These calculated values have been blurred a little, so none is exact

| crystal | space group | system | functional | remark | result |
|---|---|---|---|---|---|
| 3C-SiC | F$\bar{4}$3m | B–N complex (B$_{C}$–N$_{C}$) | approximate HSE06 | - | association energy for Fermi level in the middle of the gap (energy released on pairing) 0.84 eV |
| ZnGaInO$_4$ | P2/m | Li–Zn complex (Li$_{Zn}$–Zn$_{Ga}$), an ordered alloy | approximate HSE06 | - | association energy for Li$_{Zn}^{×}$ + Zn$_{Ga}^{×}$ -> (Li$_{Zn}$-Zn$_{Ga}$)$^{×}$ (energy released on pairing) 0.09 eV |
| monoclinic HfO$_2$ | - | Mg–Sc complex (Mg$_{Hf}$–Sc$_{Hf}$) | approximate HSE06 | - | charge-state transition level (0/-) referenced to the VBM 1.37 eV |
| MgO | Fm$\bar{3}$m | B–F complex (B$_{Mg}$–F$_{O}$) | approximate HSE06 | B_Mg–F_O can rearrange into a lower defect | charge-state transition level (2+/+) referenced to the VBM 5.28 eV |
| α-SnO | P4/nmm | Ga on Sn's site next to a vacancy of O | approximate HSE06 | - | association energy for Ga$_{Sn}$′ + V$_{O}^{×}$ -> (Ga$_{Sn}$-V$_{O}$)′ (energy released on pairing) 0.18 eV |
| alpha-GaN | - | C–vacancy complex (C$_{Ga}$–V$_{N}$) | approximate HSE06 | C_Ga–v_N can rearrange into a lower defect | association energy for C$_{Ga}^{•}$ + V$_{N}^{•}$ -> (C$_{Ga}$-V$_{N}$)$^{••}$ (energy released on pairing) 1.12 eV |
| wurtzite ZnO | - | Cu–N complex (Cu$_{Zn}$–N$_{O}$) | approximate HSE06 | - | association energy for Cu$_{Zn}^{×}$ + N$_{O}$′ -> (Cu$_{Zn}$-N$_{O}$)′ (energy released on pairing) 0.29 eV |
| ordered Hf$_{0.5}$Zr$_{0.5}$O$_2$ | Pc | La–vacancy complex (La$_{Zr}$–V$_{O}$), an ordered alloy | approximate HSE06 | - | association energy for La$_{Zr}$′ + V$_{O}^{•}$ -> (La$_{Zr}$-V$_{O}$)$^{×}$ (energy released on pairing) 0.92 eV |
| fluorite CaF$_2$ | - | Ca-site vacancy (V$_{Ca}$) | approximate HSE06 | - | charge-state transition level (-/2-) referenced to the VBM 1.85 eV |
| diamond-cubic Ge | - | As–Bi complex (As$_{Ge}$–Bi$_{Ge}$) | approximate HSE06 | - | association energy for Fermi level at the valence band maximum (energy released on pairing) -0.59 eV |
| theta-Al$_2$O$_3$ | - | Hf–N complex (Hf$_{Al}$–N$_{O}$) | approximate HSE06 | - | association energy for Hf$_{Al}$′ + N$_{O}$′ -> (Hf$_{Al}$-N$_{O}$)′′ (energy released on pairing) 0.2 eV |
| bixbyite In$_2$O$_3$ | - | Si–Ti complex (Si$_{In}$–Ti$_{In}$) | approximate HSE06 | - | charge-state transition level (3+/2+) referenced to the VBM 0.52 eV |
| hexagonal La$_2$O$_3$ | - | Ge–H complex (Ge$_{La}$–H$_{i}$) | approximate HSE06 | the host may rearrange around Ge_La–H_i(0) | association energy for neutral pair from neutral constituents (energy released on pairing) 2.96 eV |
| AlN | P6$_3$mc | W diffusing interstitially, wurtzite, q = +2, unpaired electrons: 2 | approximate r2SCAN | - | E$_{mig}$ within the (0 0 1) plane 2.11 eV |
| zinc-blende GaAs | - | Mg–Se complex (Mg$_{Ga}$–Se$_{As}$) | approximate HSE06 | - | association energy for Fermi level at the valence band maximum (energy released on pairing) 0.66 eV |
| MoS$_2$ | P6$_3$/mmc | Al diffusing interstitially, bulk 2H, q = +1 | approximate r2SCAN | - | E$_{mig}$ within the (0 0 1) plane 1.17 eV |